NaTaO$_{3}$(120) (orthorhombic perovskite type)/Fe(110) interface by ML-r2SCAN+rVV10 with HSE06 band edges => φ$_{Bn}$ 0.13 eV